Estimates, from a fitted model

For each compound: ML-estimated bulk modulus [gigapascals]; ML-estimated highest phonon frequency ω_max [cm⁻¹]; ML-estimated heat of formation [eV/atom]
Ba3Se0.02Bi1.98O6 (P-1) 47.1 601 -2.23
Zr2K 29.0 213 0.11
Al4SnC4 151 851 -0.09
CaPSe4 31.3 465 -0.83
Cr5Fe3O16 68 867 -1.76
SmGeRh 111 226 -0.97
K3FO 29.8 292 -1.95
Lu2Ni2O5 170 667 -2.65
Sr3Zn2Si2P6 62 472 -0.82
Hg2RuGa 107 245 -0.07
RhO3 (rhodium(VI) oxide) 100 809 -0.54
Sm3PbO 78 274 -1.65
CeAlIr 110 316 -0.89
K13Si4 10.3 221 -0.04
LaMn0.94Co0.06O3 132 624 -2.95
Hg0.99Mg0.01Al2Se4 (Fd-3m, #227) 47.6 389 -0.86